{"formula": "solid solution of mercury in iridium at a temperature of 700 K", "xc": "ML-r2SCAN", "grain boundary segregation free energy [eV]": -0.97}
{"formula": "solid solution of yttrium in rhodium at a temperature of 750 K", "xc": "ML-r2SCAN", "grain boundary segregation free energy [eV]": -1.18}
{"formula": "solid solution of antimony in tantalum at a temperature of 800 K", "xc": "ML-r2SCAN", "grain boundary segregation free energy [eV]": -0.69}
{"formula": "solid solution of bismuth in tantalum at a temperature of 750 K", "xc": "ML-r2SCAN", "grain boundary segregation free energy [eV]": -0.71}
{"formula": "solid solution of oxygen in titanium at a temperature of 550 K", "xc": "ML-r2SCAN", "grain boundary segregation free energy [eV]": -0.09}
{"formula": "solid solution of antimony in silver at a temperature of 400 K", "xc": "ML-r2SCAN", "grain boundary segregation free energy [eV]": -0.20}
{"formula": "Hg in Ru at 850 K", "xc": "ML-r2SCAN", "grain boundary segregation free energy [eV]": -0.88}
{"formula": "solid solution of tellurium in cobalt at a temperature of 600 K", "xc": "ML-r2SCAN", "grain boundary segregation free energy [eV]": -0.85}
{"formula": "solid solution of lanthanum in tantalum at a temperature of 700 K", "xc": "ML-r2SCAN", "grain boundary segregation free energy [eV]": -1.33}
{"formula": "solid solution of zirconium in silver at a temperature of 650 K", "xc": "ML-r2SCAN", "grain boundary segregation free energy [eV]": -0.14}
{"formula": "solid solution of chlorine in cobalt at a temperature of 550 K", "xc": "ML-r2SCAN", "grain boundary segregation free energy [eV]": -1.25}
{"formula": "Al in W at 500 K", "xc": "ML-r2SCAN", "grain boundary segregation free energy [eV]": -0.57}
{"formula": "solid solution of thallium in copper at a temperature of 750 K", "xc": "ML-r2SCAN", "grain boundary segregation free energy [eV]": -0.73}
{"formula": "solid solution of thallium in titanium at a temperature of 700 K", "xc": "ML-r2SCAN", "grain boundary segregation free energy [eV]": -0.33}
{"formula": "Be in Co at 600 K", "xc": "ML-r2SCAN", "grain boundary segregation free energy [eV]": -0.32}
{"formula": "solid solution of sulfur in nickel at a temperature of 900 K", "xc": "ML-r2SCAN", "grain boundary segregation free energy [eV]": -1.19}
{"formula": "solid solution of thallium in aluminum at a temperature of 550 K", "xc": "ML-r2SCAN", "grain boundary segregation free energy [eV]": -0.76}
{"formula": "solid solution of hydrogen in rhodium at a temperature of 450 K", "xc": "ML-r2SCAN", "grain boundary segregation free energy [eV]": -0.40}
{"formula": "solid solution of oxygen in gold at a temperature of 450 K", "xc": "ML-r2SCAN", "grain boundary segregation free energy [eV]": -0.41}
{"formula": "K in Au at 900 K", "xc": "ML-r2SCAN", "grain boundary segregation free energy [eV]": -0.90}
{"formula": "Pb in Ru at 450 K", "xc": "ML-r2SCAN", "grain boundary segregation free energy [eV]": -1.03}
{"formula": "Mg in Ni at 550 K", "xc": "ML-r2SCAN", "grain boundary segregation free energy [eV]": -0.58}
{"formula": "solid solution of chromium in copper at a temperature of 400 K", "xc": "ML-r2SCAN", "grain boundary segregation free energy [eV]": -0.32}
{"formula": "solid solution of boron in iridium at a temperature of 800 K", "xc": "ML-r2SCAN", "grain boundary segregation free energy [eV]": -1.61}
{"formula": "solid solution of carbon in nickel at a temperature of 700 K", "xc": "ML-r2SCAN", "grain boundary segregation free energy [eV]": -0.80}
{"formula": "solid solution of tin in rhodium at a temperature of 700 K", "xc": "ML-r2SCAN", "grain boundary segregation free energy [eV]": -0.53}
{"formula": "solid solution of indium in silver at a temperature of 900 K", "xc": "ML-r2SCAN", "grain boundary segregation free energy [eV]": -0.11}
{"formula": "solid solution of boron in nickel at a temperature of 600 K", "xc": "ML-r2SCAN", "grain boundary segregation free energy [eV]": -1.62}
{"formula": "solid solution of thallium in copper at a temperature of 700 K", "xc": "ML-r2SCAN", "grain boundary segregation free energy [eV]": -0.73}
{"formula": "Li in Ru at 600 K", "xc": "ML-r2SCAN", "grain boundary segregation free energy [eV]": -0.51}
{"formula": "solid solution of gold in copper at a temperature of 550 K", "xc": "ML-r2SCAN", "grain boundary segregation free energy [eV]": -0.33}
{"formula": "solid solution of tin in copper at a temperature of 800 K", "xc": "ML-r2SCAN", "grain boundary segregation free energy [eV]": -0.60}